| Compound | Symmetry | Case | Method | Remark | Result |
|---|---|---|---|---|---|
| melt-quenched amorphous LaScOx (La:Sc = 54:46) | - | - | ML-r2SCAN+rVV10 | a learned potential made the glass | modulus of elasticity in tension 98 GPa |
| LaTa4B3O16 | Pnnm | (110) surface | ML-r2SCAN meta-GGA | - | ionization potential 7.28 eV |
| As2 La1 Ni1 | Pc, monoclinic | - | ML-r2SCAN meta-GGA | - | estimated E_gap 0.00 eV |
| Ag2 Al2 O1 Se3 | P-4m2, tetragonal | - | ML-r2SCAN meta-GGA | - | average linear thermal expansion coefficient at 300 K 6.6 10⁻⁶/K |
| Rb3 Sb2 Sm1(120) slab | Pccm, orthorhombic | - | ML-r2SCAN+rVV10 | 4f levels left out | ionization potential 2.53 eV |
| Sc5SiSe4 | I4/m | - | ML-r2SCAN meta-GGA | - | ΔEf -1.67 eV per atom |
| melt-quenched amorphous Se0.47As0.31Sb0.22 | - | - | ML-r2SCAN+D3 | a learned potential made the glass | formation energy E_f -0.05 eV per atom |
| amorphous SiO2/HfO2 interface modified by an oxide layer of 75 at.% W and 25 at.% Gd on a cation basis | - | - | ML-r2SCAN meta-GGA | a learned potential made the glass; this method failed a lab check; the HfO2 is largely crystalline | threshold-voltage change (ΔVTH) -0.224 V |